Properties predicted by machine learning for known or invented materials (not simulated directly)

We ran ML-HSEsol on HfP<sub>2</sub>Sr (space group I-42d, No. 122) (remark: without LO-TO splitting) and found that its top zone-centre optical mode is 389 cm^-1.

We ran ML-DFT-HSE06 on Va<sub>H</sub> in C<sub>6</sub>H<sub>7</sub>NO<sub>2</sub>Cr (space group Pc, No. 7) (remark: further charges may be stable) and found that its (+/0) level relative to the valence band maximum is 0.7 eV.

When melt-quenched amorphous Ge<sub>43</sub>Se<sub>34</sub>Sn<sub>23</sub> is calculated with ML-r2SCAN+rVV10 (remark: a learned potential made the glass), the energy of formation is -0.1 eV per atom.

When Al<sub>8</sub>CuGa<sub>7</sub>O<sub>32</sub> (space group P-6m2, No. 187) is calculated with ML-DFT-HSE06, the estimated band gap is 2.0 eV.

When P42/mnm TaO2(100) on Pc Ag2ZnSiS4(010) is calculated with ML-r2SCAN+rVV10 with HSE06 band edges (remark: this method failed a lab check), the n-type Schottky barrier height is 1.0 eV.

We ran ML-DFT-r2SCAN on an AlPrRu(013) slab (space group Imma, No. 74) and found that its vacuum work function is 3.3 eV.

We ran ML-r2SCAN with HSE06 band edges on the PtTe<sub>2</sub>/diamond (001) interface (remark: this method failed a lab check) and found that its n-type Schottky barrier height is 4.1 eV.

We ran ML-r2SCAN+rVV10 on RaSe<sub>4</sub>Y<sub>2</sub> (space group Pnma, No. 62) and found that its estimated band gap is 1.8 eV.

When I41md TaAs(101) on Cccm SrGa2Te4(110), fit 2 is calculated with ML-r2SCAN+rVV10 with HSE06 band edges (remark: this method failed a lab check), the n-type Schottky barrier height is 0.1 eV.

When Sb<sub>Ge</sub> in Ca<sub>2</sub>Ge<sub>7</sub>O<sub>16</sub> (space group P-4b2, No. 117) is calculated with ML-r2SCAN with HSE06 band edges (remark: further charges may be stable), the (+/0) level relative to the valence band maximum is 4.0 eV.

We ran ML-DFT-r2SCAN on Cd<sub>33</sub>FeNa<sub>3</sub>Pd<sub>3</sub>Sn<sub>6</sub> (space group P4mm, No. 99) and found that its E<sub>form</sub> is -0.1 eV per atom.

When a CdIrO<sub>6</sub>Sr<sub>2</sub>(110) slab (space group Fm-3m, No. 225) is calculated with ML-RPBE, the energy of adsorption of OOH (GGA-RPBE) is 3.4 eV.

When MoSi<sub>2</sub>N<sub>4</sub> monolayer/Ru (10-11) is calculated with ML-r2SCAN+rVV10 with HSE06 band edges (remark: this method failed a lab check), the n-type Schottky barrier height is 0.1 eV.

We ran an ML model of the study of adsorption in HSE06 (starting from r2SCAN's structures) on a Hf<sub>4</sub>N<sub>2</sub>Si(10-17) slab (space group R-3m, No. 166) and found that its hydrogen adsorption energy calculated with the HSE06 hybrid functional is -1.5 eV.

When the tetragonal Rb<sub>2</sub>HgO<sub>2</sub> (001)/tetragonal CuInSe<sub>2</sub> (110) heterointerface is calculated with ML-r2SCAN+rVV10 with HSE06 band edges, the valence band step from CuInSe<sub>2</sub> to Rb<sub>2</sub>HgO<sub>2</sub> is 0.4 eV.

When a RaSe<sub>2</sub>Sn<sub>2</sub>Te(01-12) slab (space group P-3m1, No. 164) is calculated with ML-r2SCAN+rVV10, the γ<sub>surf</sub> is 0.3 J/m2.

When GaTe monolayer/VS<sub>2</sub> is calculated with ML-r2SCAN+rVV10 with HSE06 band edges (remark: this method failed a lab check), the n-type Schottky barrier height is 1.6 eV.

When Va<sub>Cl</sub> in C<sub>4</sub>CdCl<sub>2</sub>K<sub>4</sub>N<sub>2</sub> (space group C2/m, No. 12) is calculated with ML-DD-RSH-CAM (remark: further charges may be stable), the (0/-) level relative to the valence band maximum is 5.5 eV.

When the cubic SrCl<sub>2</sub> (110)/kesterite Cu<sub>2</sub>ZnSnS<sub>4</sub> (100) heterointerface is calculated with ML-r2SCAN+rVV10 with HSE06 band edges, the valence band step from Cu<sub>2</sub>ZnSnS<sub>4</sub> to SrCl<sub>2</sub> is -1.3 eV.

We ran ML-DFT-r2SCAN on BaPd2Ga5 (space group Immm) and found that its free-carrier plasma frequency is 4.9 eV.

We ran ML-DFT-r2SCAN on crystalline WZn on top of a-SiO<sub>2</sub> (remark: a learned potential made the glass; this method failed a lab check) and found that its effective work function is 4.1 eV.

When the ScRh/Si (001) interface, with interfacial Mg is calculated with ML-r2SCAN with HSE06 band edges (remark: this method failed a lab check), the n-type Schottky barrier height is 0.3 eV.

We ran an ML model of the study of adsorption in HSE06+D4 (starting from r2SCAN's structures) on a C<sub>2</sub>NbSc<sub>2</sub>(001) slab (space group C2/c, No. 15) and found that its ΔE<sub>ads</sub> of F (HSE06-D4) is -3.4 eV.

When Bi<sub>7</sub>Cu<sub>2</sub>Er<sub>7</sub>O<sub>5</sub>S<sub>22</sub> (space group Ibca, No. 73) is calculated with ML-DFT-r2SCAN, the E<sub>form</sub> is -1.4 eV per atom.